Estimates for ideal, clean interfaces

Pt3Sn(111)/La-ended La2SiO5(010) (X1 oxyorthosilicate structure) stack by surrogate r2SCAN+rVV10 (remark: this method failed a lab check: a work of adhesion's change between two substrates) => reversible work per unit area to separate the interface into two free surfaces 0.98 J/m²
MAX-phase Ti2GaN(0001) on orthorhombic BaH2(001) by surrogate r2SCAN+rVV10 (remark: this method failed a lab check: work of separation) => work per unit area to separate the interface into two free surfaces 1.49 J/m²
cubic TiN(100) on orthorhombic CaTi2O4(010) by surrogate r2SCAN+rVV10 => work per unit area to separate the interface into two free surfaces 1.77 J/m²
orthorhombic Sr2Nb2O7(010) on palmierite-type Ba3V2O8(0001) by surrogate r2SCAN+rVV10 => work per unit area to separate the interface into two free surfaces 0.65 J/m²
tetragonal TiAl3(112) on α-CdP2(100) by surrogate r2SCAN+rVV10 (remark: this method failed a lab check: work of separation) => work per unit area to separate the interface into two free surfaces 1.56 J/m²
monoclinic MoO2(10-1) on hexagonal MoN(10-11) by surrogate r2SCAN+rVV10 => work per unit area to separate the interface into two free surfaces 2.82 J/m²
hexagonal Co(0001) on cubic NbO(100) by surrogate r2SCAN+rVV10 => work per unit area to separate the interface into two free surfaces 4.46 J/m²
Fm-3m Ag(100) on Pnnm InS(101) by surrogate r2SCAN+rVV10 (remark: this method failed a lab check: work of separation) => work per unit area to separate the interface into two free surfaces 1.02 J/m²
K(110)/Si2N2O(110) (sinoite structure) stack by surrogate r2SCAN+rVV10 (remark: this method failed its lab check) => reversible work per unit area to separate the interface into two free surfaces 1.2 J/m²
CuAu(101) on Mo-ended MoB2(0001) (rhombohedral MoB2 structure) by surrogate r2SCAN+rVV10 (remark: this method has passed no lab check, and failed one on pairs that react) => reversible work per unit area to separate the interface into two free surfaces 3.72 J/m²
cubic Laves phase YNi2(100) on cubic AcH2(111) by surrogate r2SCAN+rVV10 => work per unit area to separate the interface into two free surfaces 1.98 J/m²
trigonal ZrTe2(0001) on cubic V3Sb(111) by surrogate r2SCAN+rVV10 => work per unit area to separate the interface into two free surfaces 1.99 J/m²
rhombohedral Bi3Se4(0001) on α2-Ti3Al(0001) by surrogate r2SCAN+rVV10 => work per unit area to separate the interface into two free surfaces 2.92 J/m²
Fm-3m Pt(100) on I4/mmm Sr4As2O(001) by surrogate r2SCAN+rVV10 (remark: this method failed a lab check: work of separation) => work per unit area to separate the interface into two free surfaces 2.18 J/m²
rhombohedral CaPtF6(11-20) on chalcopyrite AgGaTe2(101) by surrogate r2SCAN+rVV10 => work per unit area to separate the interface into two free surfaces 0.64 J/m²
cubic YZn(100) on cubic ZrRh3(100) by surrogate r2SCAN+rVV10 => work per unit area to separate the interface into two free surfaces 4.3 J/m²